ML estimates for real and hypothetical materials.

Within ML-r2SCAN meta-GGA, ZrGa2 (space group Fddd) is found to have an incompressibility of 115 GPa.

rhodium palladium indium boride (Rh₂PdInB) (space group I4/mmm) was studied in ML-r2SCAN meta-GGA, where its incompressibility equals 195 GPa.

lithium nickel rhodium hydride (LiNi₆RhH₁₀) (space group Cmmm) was studied in ML-r2SCAN meta-GGA, where its incompressibility equals 153 GPa.

Within ML-r2SCAN meta-GGA, Rh₉Ag₁₂Zn₃AlCa₆ (space group P1) is found to have an incompressibility of 98 GPa.